Machine-learning estimates, not calculations

Calculations on P-3m1 HfTe2(0001) on Fddd Ag2SeO4(001) with ML-predicted r2SCAN+rVV10 (remark: this method failed a lab check: work of separation) yield an interface separation energy of 0.38 J m-2.

Calculations on a film of hexagonal palladium monotelluride (101̄0) on hexagonal molybdenum diselenide (0001) with ML-predicted r2SCAN+rVV10 (remark: this method failed a lab check: work of separation) yield an interface separation energy of 0.31 J m-2.

Calculations on a film of cubic barium stannate (100) on cubic platinum diphosphide (100) with ML-predicted r2SCAN+rVV10 yield an interface separation energy of 1.42 J m-2.

Calculations on a film of L10 platinum manganese (110) on hexagonal tantalum disulfide (0001) with ML-predicted r2SCAN+rVV10 yield an interface separation energy of 1.65 J m-2.